Rough figures, taken from calculations and perturbed at random

{"compound": "diamond cubic Si", "space_group": "Fd-3m", "system": "H_i defect next to the Sb_Si substitutional defect", "method": "approximate HSE06", "complex binding energy for total charge +2 [eV]": -0.68}
{"compound": "zinc-blende GaAs", "system": "nearest-neighbor pair of silicon substituting for gallium and a Mg_Ga substitution", "method": "approximate HSE06", "binding energy with the Fermi level at mid-gap [eV]": 0.37}
{"compound": "cubic Sc2O3", "space_group": "Ia-3", "system": "Zr substituting for Sc directly beside F on the O sublattice", "method": "approximate HSE06", "binding energy (positive if they attract) (Fermi level at the host's own trapped hole's level) [eV]": -0.74}
{"compound": "AlAs", "space_group": "F-43m", "system": "Be hopping via vacancies, zinc-blende, on Al's site, paired with a vacancy of Al, charge -4", "method": "approximate r2SCAN", "remark": "The guest and the vacancy have formal charges of one sign, so they may repel, and be kept together only by the definition", "rate-limiting migration barrier (in all three dimensions) [eV]": 1.64}